Estimated by a model fitted to DFT

crystal	method	remark	work of separation [J/m²]
YRh2 (110) (Fd-3m)/NdGaO3 (001) (Pnma) interface	ML-estimated r2SCAN+rVV10	this method failed a lab check: work of separation	2.41
Pt3Ge (112) (I4/mcm)/Ta2C (01-11) (P-3m1) interface	ML-estimated r2SCAN+rVV10	-	4.2
Ti2C (100) (Fd-3m)/Li3TaO4 (001) (C2/c) interface	ML-estimated r2SCAN+rVV10	this method failed a lab check: work of separation	2.9
PtSi (011) (Pnma)/BaNiO3 (10-10) (P63/mmc) interface	ML-estimated r2SCAN+rVV10	this method failed a lab check: work of separation	2.19
IrO2 (110) (P42/mnm)/ZnF2 (100) (P42/mnm) interface	ML-estimated r2SCAN+rVV10	this method failed a lab check: work of separation	0.9
CoSn2 (101) (I4/mcm)/CoPt (100) (P4/mmm) interface	ML-estimated r2SCAN+rVV10	-	3.02
TiAl (110) (P4/mmm)/W (100) (Im-3m) interface	ML-estimated r2SCAN+rVV10	-	4.74
Pm-3n V3Ge(110) on Amm2 KNbO3(010)	ML-estimated r2SCAN+rVV10	this method failed a lab check: work of separation	2.41
CdS (111)A (F-43m)/SbI3 (01-12) (R-3) interface	ML-estimated r2SCAN+rVV10	-	0.61
MgAg (100) (Pm-3m)/NiSi2 (111) (Fm-3m) interface	ML-estimated r2SCAN+rVV10	-	2.04
Ni (100) (Fm-3m)/CaCN2 (01-12) (R-3m) interface	ML-estimated r2SCAN+rVV10	this method failed a lab check: work of separation	0.99
P63/mmc Be(0001) on 6H SiC(0001)B	ML-estimated r2SCAN+rVV10	this method failed a lab check: work of separation	3.14